ML-r2SCAN gives the (111) surface of Cd6In [P4/mmm] an electron work function of 3.94 eV.
ML-r2SCAN predicts that the (001) face of intermetallic YTi8Co7Ir [Cmmm, #65] has an electron work function of 3.11 eV.
ML-r2SCAN gives the (111) face of B2 TmIn an electron work function of 3.76 eV.
ML-r2SCAN gives the (101) face of intermetallic Zn2TaSn [I4/mmm, #139] an electron work function of 4.42 eV.
ML-r2SCAN gives the (11-22) face of intermetallic Zn3Co2Ir [P-3m1, #164] an electron work function of 4.47 eV.
ML-r2SCAN gives the (10-10) face of Rh [P63/mmc, #194] an electron work function of 4.98 eV.
ML-r2SCAN predicts that the (101) surface of MnCoSi [Pnma] has an electron work function of 4.34 eV.
ML-r2SCAN gives the (210) surface of Y4OC [P21/m] an electron work function of 2.91 eV.